According to ML-DFT-HSE06, the (112) surface plane of ordered Mg0.75Zn0.25Te [P-4m2] (from the bulk band edges) has a valence band maximum below the vacuum level of 6.2 eV.
According to ML-DFT-HSE06, the (10-11) surface plane of tribarium phosphate [R-3m] (from the bulk band edges) has a valence band maximum below the vacuum level of 5.4 eV.
At the ML-DFT-HSE06 level, the (100) surface of NdSmMo2Br2O8 [C2/m] (from the bulk band edges) (remark: 4f levels left out) shows a valence band maximum below the vacuum level of 8.2 eV.
According to ML-DFT-r2SCAN, the (100) surface plane of strontium titanium oxide [Amm2] (from the bulk band edges) has a valence band maximum below the vacuum level of 5.3 eV.
At the ML-r2SCAN+rVV10 level, the (100) surface plane of orthorhombic lithium selenogallate (from the bulk band edges) shows a valence band maximum below the vacuum level of 6.3 eV.
According to ML-DFT-HSE06, the (10-11) surface plane of ordered PtSe0.25S0.75 [P-6] (from the bulk band edges) has a valence band maximum below the vacuum level of 6.0 eV.
At the ML-DFT-HSE06 level, the (10-14) surface of Cs2V2Ag2Mo2S9 [R3m] (from the bulk band edges) shows a valence band maximum below the vacuum level of 4.9 eV.
According to ML-DFT-HSE06, the (001) surface of CoPtGa2O6 [Pbcn] (from the bulk band edges) has a valence band maximum below the vacuum level of 7.1 eV.
At the ML-DFT-HSE06 level, the (001) surface plane of Fe3 Mn1 O9 Sb2 [C2/c] (from the bulk band edges) shows a valence band maximum below the vacuum level of 5.6 eV.
According to ML-DFT-HSE06, the (001) surface plane of Bi1 O4 Rb1 Si1 [P21/c] (from the bulk band edges) has a valence band maximum below the vacuum level of 5.6 eV.
According to ML-DFT-r2SCAN, the (310) surface plane of Li2 O6 Po1 Pt1 [Pnn2] (from the bulk band edges) has a valence band maximum below the vacuum level of 6.8 eV.
At the ML-DFT-r2SCAN level, the (100) surface plane of Bi3 O14 Si1 Y3 [P41212] (from the bulk band edges) shows a valence band maximum below the vacuum level of 6.8 eV.
According to ML-DFT-r2SCAN, the (11-1) surface plane of Ge2 O6 Zr1 [C2/c] (from the bulk band edges) has a valence band maximum below the vacuum level of 8.6 eV.
According to ML-r2SCAN+rVV10, the (1-12) surface of Sn8Se7O [P-1] (from the bulk band edges) has a valence band maximum below the vacuum level of 4.9 eV.
According to ML-DFT-r2SCAN, the (11-20) surface plane of C1 I1 N1 Pb1 [P3m1] (from the bulk band edges) has a valence band maximum below the vacuum level of 5.8 eV.
According to ML-DFT-r2SCAN, the (001) surface plane of vanadia [C2/c] (from the bulk band edges) has a valence band maximum below the vacuum level of 8.2 eV.
According to ML-DFT-r2SCAN, the (010) surface plane of Cd1 Li2 Se4 Si1 [Pmn21] (from the bulk band edges) has a valence band maximum below the vacuum level of 5.9 eV.
At the ML-r2SCAN+U level, the (01-12) surface plane of Li3 O3 Rh1 [R-3] (from the bulk band edges) shows a valence band maximum below the vacuum level of 3.8 eV.
At the ML-DFT-HSE06 level, the (01-18) surface plane of B2 Ca1 Cr2 O7 [R-3c] (from the bulk band edges) shows a valence band maximum below the vacuum level of 6.7 eV.
According to ML-DFT-HSE06, the (001) surface plane of Br10 K4 O1 Ru2 [I4/mmm] (from the bulk band edges) has a valence band maximum below the vacuum level of 6.1 eV.
At the ML-DFT-HSE06 level, the (001) surface of LiUO3Br [P21/m] (from the bulk band edges) shows a valence band maximum below the vacuum level of 8.3 eV.
At the ML-r2SCAN+U level, the (11-1) surface plane of Cl2 Ni3 S10 Se4 [C2/m] (from the bulk band edges) shows a valence band maximum below the vacuum level of 5.8 eV.
According to ML-DFT-HSE06, the (001) surface plane of Cs2 Ge2 Se5 [I-42m] (from the bulk band edges) has a valence band maximum below the vacuum level of 5.3 eV.
According to ML-DFT-HSE06, the (10-2) surface plane of Ba1 F2 O5 Te1 W1 [P21/c] (from the bulk band edges) has a valence band maximum below the vacuum level of 7.6 eV.